Please note that all values here are machine-learned estimates of the indicated method's results, not actual calculations or measurements. Some random noise has been added.

The relaxed separation energy per unit area obtained with ML-r2SCAN+rVV10 for the AgMg(110)/Mg-ended MgB2(0001) (aluminium diboride structure) stack with H at an areal density of 10.0 nm^-2 between the layers (remark: this method has passed no lab check, and failed one on pairs that react) is 1.1 J/m².
Our ML-r2SCAN+rVV10 estimate of the relaxed adhesion energy (work per area to split the interface, minimized over which surface keeps the impurity) for an overlayer of Sn(100) on scheelite-type HfGeO4(001) with 1.30 ML of F at the buried interface (remark: this method failed a lab check: a work of adhesion's change between two substrates) is about 0.41 J/m2.
The defect-defect binding energy that ML-HSE06 assigns to Be occupying one B site paired with an interstitial Al atom at nearest-neighbour distance in zinc-blende BAs (remark: all defects neutral) is 3.3 eV.
For Ge on a host lattice site at the buried interface of TaGe2-covered Si(001) (remark: an idealized interface), we find the ML-r2SCAN interface segregation energy (lowest-energy interface site minus semiconductor bulk site) to be 0.15 eV.
The ML-HSE06 functional places the binding energy (energy released when two neutral defects form a neutral pair) for a single Si atom replacing W paired with a single Co interstitial at nearest-neighbour distance in bulk 2H-WSe2 at 2.8 eV.
For the NiAl(110)-on-olivine-type BeAl2O4(100) interface carrying 1.0e15 atoms/cm² of S (remark: this method failed a lab check: a work of adhesion's change between two substrates), ML-r2SCAN+rVV10 gives the relaxed separation work as 0.85 J/m2.
With the ML-r2SCAN functional, the separation energy per unit area (after relaxation, impurity kept on the side that minimizes the energy) for the Tl(0001)/V-ended VB2(0001) (aluminium diboride structure) boundary decorated with B impurities at 5.8e14 cm⁻² (remark: not checked against measurements) works out to 1.8 J/m2.
The short answer is that the ML-HSE06 pairing energy (isolated neutral defects minus neutral pair, positive if bound) for a single Br atom replacing O immediately neighbouring P at a site normally held by O in monoclinic HfO2 is 3.7 eV.
The incremental interstitial binding energy obtained with ML-HSE06 for the defect in Si made by adding an interstitial Sc atom to a vacancy whose nearest neighbours include one Te (remark: all defects neutral) is about 2.65 eV.
For the dopant segregation energy (best interface site relative to the semiconductor interior, negative if the interface is preferred) of Li at an interstitial site at the junction of ReSi and Si(111) (remark: an idealized interface), ML-r2SCAN yields -0.1 eV.
System: H occupying one Ge site paired with the Nb_Ge substitutional defect at nearest-neighbour distance in Ge (Fd-3m); functional: ML-HSE06; pairing energy (isolated neutral defects minus neutral pair, positive if bound): 2.29 eV.
For the relaxed work of adhesion for the In(101)/Al-ended 211 MAX-type V2AlC(0001) interface with 0.43 ML of F (remark: not checked against measurements), the ML-r2SCAN value is 0.8 J/m2.
For the interface between Au(111) and rock salt-type NbC(110) containing F impurities at 4.0e14 cm⁻² (remark: not checked against measurements), the work of adhesion (energy per area to part the interface into relaxed surfaces, leaving the impurity where the energy is lower) expected from ML-r2SCAN is 1.3 J/m2.
